Properties predicted by machine learning for possibly hypothetical materials (not simulated directly).

an ML model of a dielectric-dependent hybrid+SOC run on CaZrxGe1−xO3 (x = 0.5)/KTaO3 interface, coherently strained to (001)-oriented K0.5Ag0.5TaO3 (remark: this method failed a lab check) finished: conduction band step from CaZr0.5Ge0.5O3 to KTaO3 = -2.43 eV
ML-r²SCAN run on Ni2In/F-terminated diamond(110) stack finished: interface energy E_int = -4.07 J m⁻²